Estimates, from a fitted model

The accepted ML-estimated volume per atom of GeIrMn is 14.9 Å³.
The accepted ML-estimated lattice thermal conductivity κ_L of RuGe0.1Sb2Te0.9 is 1.42 W/(m K).
The accepted ML-estimated band-gap energy of Rb0.75Cs2.25TbF6 is 8.9 electron-volts.
The accepted ML-estimated band-gap energy of Cs0.75K0.25H is 4.5 electron-volts.
The accepted ML-estimated elastic constant C44 of Cs2RbTeI7 is 11 GPa.
The accepted ML-estimated zero-frequency dielectric constant of CaSr2Si2O7 is 13.
The accepted ML-estimated thermal conductivity of Cd0.4Sr0.6F2 is 2.88 W/m·K.
The accepted ML-estimated formation enthalpy of CdHF is -1.2 eV/atom.
The accepted ML-estimated elastic constant C44 of Ti0.9Si0.1O2 is 63 GPa.
The accepted ML-estimated band-gap energy of ErSbPt is 0.01 electron-volts.
The accepted ML-estimated zero-frequency dielectric constant of Ca2VO7As is 9.
The accepted ML-estimated direct bandgap of SiTeSe4 is 1.33 electron volts.
The accepted ML-estimated bulk modulus of Zr3GeC2 is 172 GPa.
The accepted ML-estimated zero-frequency dielectric constant of Fe12Mg2Sr2O22 is 9.
The accepted ML-estimated volume per atom of Co2CdO4 is 10.2 Å³.
The accepted ML-estimated melting temperature T_m of YRbP2S6 is 982 kelvin.